Properties predicted by machine learning

[ML-r²SCAN+rVV10] F-43m SiGe(110) on Pn-3m Cu2O(110) (remark: this method failed a lab check): ideal work of separation = 1.9 J/m²
[ML-r²SCAN+U] SrMn(PO4)2 (C2/m): formation energy per atom = -2.6 eV/atom
[ML-r²SCAN+rVV10] silicon(IV) sulfide (I-42d), (100) surface plane: E_surf = 0.8 J/m²
[ML-r²SCAN with HSE06's shift] amorphous Ge23Sb16Te61 (remark: a learned potential made the glass; this method failed a lab check): estimated Tauc bandgap Eg = 0.5 eV
[ML-DFT (r2SCAN)] BaGdZn3InO7 (P63mc): conduction-band effective mass = 0.3 m0
[ML-DFT (r2SCAN)] NaAuF2 (R-3m), (11-20) surface plane, from the bulk band edges: ionization energy = 5.0 eV
[ML-DFT (r2SCAN)] Li16PuBr3O20 (I-4), neutral missing oxygen atom (V_O), under oxygen-rich conditions: energy of formation = 0.5 eV
[ML-DFT (r2SCAN)] BaNiPN (P4/nmm): bulk modulus B0 = 99 GPa